Surrogate-model predictions

Formula	Symmetry	System	Theory	Remark	Result
monoclinic HfO2	#14	substitutional Zr impurity at the Hf site next to a substitutional Mn impurity at the Hf site	ML-HSE06	-	binding energy of the complex for Mn_Hf^{3-} + Zr_Hf^{0} -> (Mn_Hf–Zr_Hf)^{3-} (energy cost of separating the pair) 0.11 eV
monoclinic ZrO2	#14	substitutional Ti impurity at the Zr site next to a substitutional Nb impurity at the Zr site	ML-predicted HSE06	-	binding energy of the complex for Nb_Zr^{+} + Ti_Zr^{-} -> (Nb_Zr–Ti_Zr)^{0} (energy cost of separating the pair) 0.28 eV
ordered Hf0.5Zr0.5O2	#7	substitutional Si impurity at the Hf site next to a substitutional Fe impurity at the Hf site, an ordered alloy	surrogate HSE06	-	binding energy of the complex for Fe_Hf^{+} + Si_Hf^{+} + h⁺ -> (Fe_Hf–Si_Hf)^{3+} (energy cost of separating the pair) 0.31 eV
monoclinic Ga2O3	-	Ga vacancy next to a substitutional As impurity at the Ga site	estimated HSE06	shallow levels aren't counted	transition level (-/3-) above E_v 4.05 eV
rhombohedral LaAlO3	-	substitutional Ta impurity at the La site next to a substitutional Cu impurity at the Al site	ML-estimated HSE06	-	binding energy of the complex for Cu_Al^{2-} + Ta_La^{0} -> (Cu_Al–Ta_La)^{2-} (energy cost of separating the pair) 0.39 eV
diamond cubic Si	Fd-3m	P on Si's site next to interstitial Mn	estimated HSE06	shallow levels aren't counted	double donor level (2+/+) below E_c 0.6 eV
rutile GeO2	-	Ni interstitial defect next to a substitutional Sr impurity at the Ge site	ML-estimated HSE06	-	binding energy of the complex for neutral pair from neutral constituents (energy cost of separating the pair) 4.74 eV
zinc blende GaAs	-	Na interstitial defect next to the As vacancy	ML-HSE06	-	binding energy of the complex for Fermi energy at the valence band edge (energy cost of separating the pair) 0.14 eV
α-GaN	-	F interstitial defect next to a substitutional Ag impurity at the Ga site	ML-HSE06	-	binding energy of the complex for Ag_Ga^{-} + F_i^{-} -> (Ag_Ga–F_i)^{2-} (energy cost of separating the pair) 0.2 eV
rutile SnO2	#136	interstitial N diffusion, charge state +5	surrogate r²SCAN	-	migration barrier 1.28 eV
4H-SiC	-	Ni interstitial defect next to a substitutional B impurity at the C site	ML-HSE06	shallow levels aren't counted	acceptor level (0/-) above E_v 1.87 eV
zinc blende Si0.5Ge0.5	-	substitutional Se impurity at the Ge site next to a substitutional Mg impurity at the Ge site, an ordered alloy	ML-estimated HSE06	-	binding energy of the complex for neutral pair from neutral constituents (energy cost of separating the pair) 2.43 eV
bixbyite In2O3	Ia-3	Ca on In's site next to N on O's site	estimated HSE06	-	binding energy of the complex for Ca_In^{-} + N_O^{3+} -> (Ca_In–N_O)^{2+} (energy cost of separating the pair) 1.87 eV
alpha-Al2O3	R-3c	W on Al's site next to interstitial C	ML-HSE06	-	binding energy of the complex for W_Al^{2+} + C_i^{+} -> (W_Al–C_i)^{3+} (energy cost of separating the pair) 0.05 eV
HfSiO4	#141	F interstitial defect next to a substitutional N impurity at the O site	surrogate HSE06	shallow levels aren't counted	transition level (5+/4+) above E_v 0.03 eV
MgO	Fm-3m	Se migration by the vacancy mechanism, rock-salt, on O's site, paired with a vacancy of O, charge +2	ML-estimated HSE06	-	migration barrier 2.71 eV
β-Si3N4	#176	interstitial Sr diffusion, charge state +2	ML-estimated HSE06	-	migration barrier 0.16 eV
alpha-quartz SiO2	#154	substitutional Y impurity at the Si site next to a substitutional F impurity at the O site	ML-predicted HSE06	shallow levels aren't counted	double donor level (2+/+) above E_v 0.09 eV
cubic InP	#216	substitutional Li impurity at the In site next to a substitutional La impurity at the In site	estimated HSE06	shallow levels aren't counted	acceptor level (0/-) above E_v 0.26 eV
hexagonal BN	-	substitutional Mg impurity at the B site next to a substitutional C impurity at the B site	ML-HSE06	shallow levels aren't counted	acceptor level (0/-) below E_c 0.63 eV
2H-WS2	#194	substitutional Se impurity at the S site next to a substitutional C impurity at the S site	surrogate HSE06	shallow levels aren't counted	acceptor level (0/-) above E_v 0.57 eV
Ge-I	-	Mn interstitial defect next to substitutional Ca	estimated HSE06	-	binding energy of the complex for Ca_Ge^{2-} + Mn_i^{2+} -> (Ca_Ge–Mn_i)^{0} (energy cost of separating the pair) 1.56 eV
wurtzite AlN	#186	interstitial Mn diffusion, charge state +2	ML-estimated HSE06	-	migration barrier 1.89 eV
InGaZnO4	#10	H interstitial defect next to a substitutional W impurity at the Zn site, an ordered alloy	estimated HSE06	-	binding energy of the complex for W_Zn^{4+} + H_i^{+} -> (W_Zn–H_i)^{5+} (energy cost of separating the pair) -1.03 eV
zinc blende ZnS	-	Li interstitial defect next to a substitutional Li impurity at the Zn site	ML-estimated HSE06	-	binding energy of the complex for neutral pair from neutral constituents (energy cost of separating the pair) 4.11 eV